Task: estimate the ML-r2SCAN+rVV10 result for the (12-32) surface of K5Br4Cl (R-3m).
Answer: surface energy σ 0.26 J/m²